Q: What does ML-r²SCAN+rVV10 give for Cu4 Ga3 Ge1 (001) in Pmm2?
A: The surface energy is 1.10 J/m2.

Q: What does ML-r²SCAN+U give for H1 O2 Y1 in P2/m?
A: The shear modulus is 47.0 GPa.

Task: estimate the ML-r²SCAN result for Co14 Mn24 U3 in I-43m.
Answer: plasma frequency 1.57 eV

Task: estimate the ML-r²SCAN result for Nb at infinite dilution in metallic silver (Ag) in P6_3/mmc.
Answer: heat of solution from its element 1.84 eV

Task: estimate the ML-r²SCAN result for an amorphous SiO2–HfO2 dielectric stack incorporating a layer of Be–Tl–O with cation fractions of 75% Be and 25% Tl (remark: a learned potential made the glass; this method failed a lab check; the HfO2 is largely crystalline).
Answer: threshold shift -0.296 V

Q: What does ML-r²SCAN+rVV10 give for amorphous Si47B31Ni16H6 (ρ = 2.402 g/cm³) (remark: a learned potential made the glass)?
A: The Young's modulus is 143 GPa.

Q: What does an ML model of a dielectric-dependent hybrid with spin–orbit coupling give for the junction between LaAl0.25In0.75O3 and K0.5Na0.5NbO3, coherently strained to (001)-oriented LaInO3 (remark: this method failed a lab check)?
A: The hole barrier from the first layer into the second is -0.18 eV.

Task: estimate the ML-r²SCAN with HSE06 band edges result for Dy substituting for Sc in copper scandium oxide (CuScO2) in P6_3/mmc (in the growth environment that most promotes this defect) (remark: further charges may be stable).
Answer: formation energy with Fermi level in mid gap 0.36 eV

Task: estimate the ML-r²SCAN with HSE06 band edges result for IrSi on top of 6H-SiC (000-1) (remark: this method failed a lab check).
Answer: electron barrier 1.35 eV

Task: estimate the ML-r²SCAN result for HfB2 on N-terminated diamond(110).
Answer: interface energy 5.07 J/m²

Q: What does ML-r²SCAN give for O8 Rb1 S2 Tl1 in P-1?
A: The hole mass is 6.0 m_e.

Task: estimate the ML-r²SCAN+rVV10 result for a Ti2CCl2 contact to single-layer WSSe (S side down).
Answer: unrelaxed work of separation 0.29 J/m²

Task: estimate the ML-r²SCAN result for Ta5Bi in Cmmm.
Answer: energy of formation 0.13 eV/atom

Task: estimate the ML-HSE06 with spin–orbit coupling result for the junction between In0.0625Al0.9375P and In0.625Ga0.375As0.625P0.375, coherently strained to (001)-oriented Al0.0625Ga0.9375As (remark: this method failed a lab check).
Answer: electron barrier from the first layer into the second -0.05 eV

Task: estimate the ML-HSE result for Li3 Nb1 S4 in I-43m.
Answer: electronic permittivity 6.41

Task: estimate the ML-r²SCAN+rVV10 result for amorphous Ta65Ba24Hf11 oxide (remark: a learned potential made the glass).
Answer: formation energy -3.23 eV/atom

Q: What does ML-r²SCAN give for Pd2Zn5Si3 in P4mm?
A: The predicted band gap is 0.00 eV.

Q: What does ML-r²SCAN+rVV10 give for K6RbCuGe3As5 in Cc?
A: The hole mass is 4.1 m_e.

Task: estimate the ML-r²SCAN result for Ca1 Pt1 Y1 (010) in Pnma.
Answer: surface energy 0.85 J/m2

Task: estimate the ML-r²SCAN with HSE06 band edges result for Zr2Ag on top of InGaP2 (110) (remark: this method failed a lab check).
Answer: electron barrier 0.81 eV

Task: estimate the ML-r²SCAN+U result for Ni1 O16 Pb14 Ti1 in Pmmm.
Answer: predicted band gap 1.01 eV

Task: estimate the ML-r²SCAN result for F8 Hg1 Tl2 in C2/m.
Answer: mean electron mass 0.35 m_e

Q: What does ML-r²SCAN+rVV10 give for Ge3 Rb1 S4 Se1 Te3 in Pmm2 (at a temperature of 300 K)?
A: The isotopically pure lattice thermal conductivity is 0.54 W/(m K).

Task: estimate the ML-r²SCAN+rVV10 result for Br1 I3 Mo1 in C2/m.
Answer: hole mass 1.85 m_e

Q: What does ML-r²SCAN+U give for F6 Mn1 Ni1 Pd1 in P-31c?
A: The mean electron mass is 7.8 m_e.

Q: What does ML-r²SCAN+rVV10 give for Cmcm BaPd(010) on R-3c Al2O3(0001) (remark: this method failed a lab check)?
A: The work of separation is 1.67 J/m².

Q: What does ML-r²SCAN+rVV10 give for amorphous Si45Al27Co15B13 oxynitride with 16% N (remark: a learned potential made the glass)?
A: The Young's modulus is 96 GPa.

Q: What does ML-r²SCAN give for N6 Si1 W3 in P3 (remark: without LO-TO splitting)?
A: The top optical phonon is 923 cm-1.

Q: What does ML-r²SCAN give for F32 Ni1 Sn4 Sr23 (001) in Cmmm?
A: The surface energy is 0.35 J/m2.

Q: What does an ML model of a dielectric-dependent hybrid with spin–orbit coupling give for the junction between β-Al0.75Ga1.25O3 and β-Al0.5In0.5GaO3, coherently strained to (010)-oriented β-Al0.5Ga1.5O3 (remark: this method failed a lab check)?
A: The electron barrier from the first layer into the second is -0.97 eV.

Task: estimate the ML-r²SCAN result for an amorphous SiO2–HfO2 dielectric stack incorporating a layer of Cs–Lu–O with cation fractions of 75% Cs and 25% Lu (remark: a learned potential made the glass; this method failed a lab check; the HfO2 is largely crystalline).
Answer: threshold shift -1.739 V

Task: estimate the ML model of the study of a defect (r²SCAN, against HSE06's band edges) result for Li in an interstitial position in O6 Si2 Zr1 in C2/c (remark: further charges may be stable).
Answer: defect's formation energy in mid-gap, under the growth that favours it -0.88 eV